Learned estimates of DFT results for possibly hypothetical materials

amorphous Si77Ca16Al7 oxynitride with 5% N by ML-DFT-r2SCAN (remark: a learned potential made the glass) → total dielectric constant (electronic + ionic) 5.72
amorphous Ti0.85Ta0.11Ge0.04O2.06 by ML-DFT-r2SCAN (remark: a learned potential made the glass) → total dielectric constant (electronic + ionic) 28.4
amorphous Al0.51B0.3Na0.15Ti0.04O1.37 by ML-DFT-r2SCAN (remark: a learned potential made the glass) → total dielectric constant (electronic + ionic) 6.53
amorphous Hf0.56W0.26Nb0.18O2.35 by ML-DFT-r2SCAN (remark: a learned potential made the glass) → total dielectric constant (electronic + ionic) 15.5
amorphous Zn0.61Sn0.32W0.07O1.46 by ML-DFT-r2SCAN (remark: a learned potential made the glass) → total dielectric constant (electronic + ionic) 15.0
amorphous Se0.74Si0.12Ge0.07S0.07 by ML-DFT-r2SCAN (remark: a learned potential made the glass) → total dielectric constant (electronic + ionic) 6.77
amorphous Hf0.38Ta0.32Pb0.22Zr0.08O1.94 by ML-DFT-r2SCAN (remark: a learned potential made the glass) → total dielectric constant (electronic + ionic) 20.1
amorphous La56N44 oxide by ML-DFT-r2SCAN (remark: a learned potential made the glass) → total dielectric constant (electronic + ionic) 17.4
amorphous Hf0.32B0.3Si0.26Zr0.12O1.85 by ML-DFT-r2SCAN (remark: a learned potential made the glass) → total dielectric constant (electronic + ionic) 9.3
amorphous Al0.45Hf0.26La0.26Sr0.03O1.61 by ML-DFT-r2SCAN (remark: a learned potential made the glass) → total dielectric constant (electronic + ionic) 15.8
amorphous Si30S23Nb47 by ML-DFT-r2SCAN (remark: a learned potential made the glass) → total dielectric constant (electronic + ionic) 17.9
amorphous Mo0.39Si0.28N0.22H0.11 (ρ = 2.580 g/cm³) by ML-DFT-r2SCAN (remark: a learned potential made the glass) → total dielectric constant (electronic + ionic) 15.4